According to ML-r2SCAN meta-GGA, a dilute Mn solute in Hf [P6/mmm] has an enthalpy of dissolution of the solute from its elemental form of 0.5 eV.